Values estimated by a neural network for known or invented materials.

| crystal | symmetry | theory | spin-orbit-corrected cohesive energy E_coh [eV per atom] |
|---|---|---|---|
| Au3Rh6Cd3Zr9Tb | P3m1, #156 | ML-r2SCAN meta-GGA | 5.21 |
| MnCuTa2 | Fmm2 | ML-r2SCAN meta-GGA | 5.55 |
| Co4Zn3Ag | C2221 | ML-r2SCAN meta-GGA | 3.18 |
| TeSn4As2S | C2/m, #12 | ML-r2SCAN+rVV10 | 3.21 |
| Y4SbRu7Se17 | P31m, #157 | ML-r2SCAN meta-GGA | 4.47 |
| Sn2Ni4GaLa2O2 | Cmmm, #65 | ML-r2SCAN meta-GGA | 4.89 |
| IrAl3Sc2As4 | P-4m2, #115 | ML-r2SCAN meta-GGA | 4.41 |
| ZnAuSc2 | Cmce, #64 | ML-r2SCAN meta-GGA | 3.91 |
| Au3Ti7Ta9N6Cl2 | Pc, #7 | ML-r2SCAN meta-GGA | 6.39 |
| RbNa2Pb2Br7 | Imm2 | ML-r2SCAN+rVV10 | 2.70 |
| Ga4Au2Y3 | C2/m, #12 | ML-r2SCAN meta-GGA | 4.24 |
| Ag2NbHf9C12 | Cmmm, #65 | ML-r2SCAN meta-GGA | 7.19 |
| Cu4MgCe | F-43m, #216 | ML-r2SCAN meta-GGA | 3.70 |
| Pt3Pd9Zn6Al4Ca | P-4m2, #115 | ML-r2SCAN meta-GGA | 4.11 |
| AlYAg2Te4 | I-4, #82 | ML-r2SCAN+rVV10 | 3.53 |
| CdRbLiTe2 | C2/m, #12 | ML-r2SCAN+rVV10 | 2.59 |